Machine-learning estimates, not calculations

Within ML-r2SCAN+rVV10, a Fe₃O₄ (111)/ScAl₃ (111) junction is found to have a work per unit area to separate the interface into two free surfaces of 2.6 J/m2. Within ML-r2SCAN+rVV10, a CdO (100)/Ag₂SiS₃ (001) junction is found to have a work per unit area to separate the interface into two free surfaces of 0.6 J/m2. a Mo₂GaC (0001)/ErMg (111) junction was studied in ML-r2SCAN+rVV10, where its work per unit area to separate the interface into two free surfaces equals 3.7 J/m2. Within ML-r2SCAN+rVV10, a ScN (100)/Cu₂ZnSiS₄ (110) junction is found to have a work per unit area to separate the interface into two free surfaces of 0.6 J/m2.